In₁₈Zn₁₀Mg₅ (space group Pmm2, no. 25) by ML-DFT (r2SCAN) → Poisson's ratio (μ) 0.371
BaNi2Zn (space group Pmma) by ML-DFT (r2SCAN) → ρ_calc 6.53 g cm⁻³